Compound; Space group; Functional; Remark; Result
In4CuTi(110) surface; I4/mcm, #140; ML-r2SCAN; -; surface energy per unit area 0.8 J/m²
amorphous In72Mg19Al9 oxide; -; ML-r2SCAN+rVV10; a learned potential made the glass; elastic modulus (E) 114 GPa
Zn4ZrMg(20-21) surface; P6/mmm, #191; ML-LDA; -; work function φ 4.3 eV
CsNdS2; R-3m; ML-r2SCAN and r2SCAN+rVV10; -; electronic dielectric constant 4.7
PdVSbO6; Pmn21; ML-r2SCAN+U; without LO-TO splitting; highest phonon wavenumber at q = 0 (without LO–TO splitting) 812 cm⁻¹
film of tetragonal Ti5Si4(001) on cubic PbS(111); -; ML-r2SCAN+rVV10 with HSE06 band edges; this method failed a lab check; Schottky barrier Φn -0.3 eV
ReAlMnO7; P-3, #147; ML-r2SCAN+U; -; shear modulus 47 GPa
Bi3Ni3Ti2CeO14; P-1, #2; ML-r2SCAN; without LO-TO splitting; highest phonon wavenumber at q = 0 (without LO–TO splitting) 712 cm⁻¹